Estimated by a model fitted to DFT

tetragonal CaHI(001)/trigonal MgBr₂(0001) stack by estimated r2SCAN+rVV10 -> separation work 0.16 J m⁻²
orthorhombic InPO₄(010)/tetragonal Ba₂HfS₄(110) stack by estimated r2SCAN+rVV10 -> separation work 1.04 J m⁻²
fcc Au(111)/tetragonal LaOBr(001) stack by estimated r2SCAN+rVV10 (remark: this method failed a lab check: work of separation) -> separation work 0.36 J m⁻²
orthorhombic ZrSi(010)/L12 VRh₃(111) stack by estimated r2SCAN+rVV10 -> separation work 4.36 J m⁻²